amorphous Al43As40La17 oxynitride with 39% N by ML-r²SCAN (remark: a learned potential made the glass) => energy of formation (E_form) -2.11 eV per atom
amorphous Si61La39 oxide by ML-r²SCAN (remark: a learned potential made the glass) => energy of formation (E_form) -3.26 eV per atom
amorphous TiO2–SrO–Al2O3 (45.2 mol% TiO2, 41.8 mol% SrO, 13 mol% Al2O3) by ML-r²SCAN (remark: a learned potential made the glass) => energy of formation (E_form) -3.19 eV per atom
amorphous Si0.67La0.33O1.6N0.16 by ML-r²SCAN (remark: a learned potential made the glass) => energy of formation (E_form) -3.01 eV per atom
amorphous Ge12Te88 (at.%) by ML-r2SCAN+D3 (remark: a learned potential made the glass) => energy of formation (E_form) 0.10 eV per atom
amorphous Ge28As20Se13S39 (at.%) by ML-r2SCAN+D3 (remark: a learned potential made the glass) => energy of formation (E_form) -0.14 eV per atom
amorphous La2O3–Al2O3–SiO2 (40 mol% La2O3, 33.9 mol% Al2O3, 26.1 mol% SiO2) by ML-r²SCAN (remark: a learned potential made the glass) => energy of formation (E_form) -3.40 eV per atom
amorphous SiO2–Y2O3–La2O3 (78 mol% SiO2, 18.3 mol% Y2O3, 3.7 mol% La2O3) by ML-r²SCAN (remark: a learned potential made the glass) => energy of formation (E_form) -3.23 eV per atom
amorphous Si0.64La0.29Ti0.07O1.07N0.53 by ML-r²SCAN (remark: a learned potential made the glass) => energy of formation (E_form) -2.52 eV per atom
amorphous As58Te42 by ML-r2SCAN+D3 (remark: a learned potential made the glass) => energy of formation (E_form) 0.12 eV per atom
amorphous Ge17Si8As17Se29S29 (at.%) by ML-r2SCAN+D3 (remark: a learned potential made the glass) => energy of formation (E_form) -0.23 eV per atom
amorphous Si0.61Al0.39O1.04N0.51 by ML-r²SCAN (remark: a learned potential made the glass) => energy of formation (E_form) -2.29 eV per atom
amorphous SiO2–Al2O3–La2O3 (71.8 mol% SiO2, 16 mol% Al2O3, 12.2 mol% La2O3) by ML-r²SCAN (remark: a learned potential made the glass) => energy of formation (E_form) -3.13 eV per atom
amorphous SiO2–La2O3–MgO (54.7 mol% SiO2, 24.2 mol% La2O3, 21.1 mol% MgO) by ML-r²SCAN (remark: a learned potential made the glass) => energy of formation (E_form) -3.30 eV per atom
amorphous GeO2–Al2O3–Y2O3 (75.8 mol% GeO2, 21.7 mol% Al2O3, 2.5 mol% Y2O3) by ML-r²SCAN (remark: a learned potential made the glass) => energy of formation (E_form) -2.49 eV per atom
amorphous Sr52Si34Ta14 oxynitride with 15% N by ML-r²SCAN (remark: a learned potential made the glass) => energy of formation (E_form) -2.87 eV per atom
amorphous Ge25Si24Te21S30 (at.%) by ML-r2SCAN+D3 (remark: a learned potential made the glass) => energy of formation (E_form) -0.16 eV per atom
amorphous SiO2–MgO (90 mol% SiO2, 10 mol% MgO) by ML-r²SCAN (remark: a learned potential made the glass) => energy of formation (E_form) -2.91 eV per atom
amorphous SiO2–Ta2O5 (70.1 mol% SiO2, 29.9 mol% Ta2O5) by ML-r²SCAN (remark: a learned potential made the glass) => energy of formation (E_form) -2.92 eV per atom
amorphous Si55Al29Y9Ti7 oxide by ML-r²SCAN (remark: a learned potential made the glass) => energy of formation (E_form) -3.06 eV per atom
amorphous La45Al44Ga11 oxide by ML-r²SCAN (remark: a learned potential made the glass) => energy of formation (E_form) -3.29 eV per atom
amorphous Ga18Ge16Se59S7 (at.%) by ML-r2SCAN+D3 (remark: a learned potential made the glass) => energy of formation (E_form) -0.35 eV per atom
amorphous Y0.42Al0.31Sc0.27O1.05N0.3 by ML-r²SCAN (remark: a learned potential made the glass) => energy of formation (E_form) -2.99 eV per atom
amorphous Ge13Sb6Te55S26 by ML-r2SCAN+D3 (remark: a learned potential made the glass) => energy of formation (E_form) -0.03 eV per atom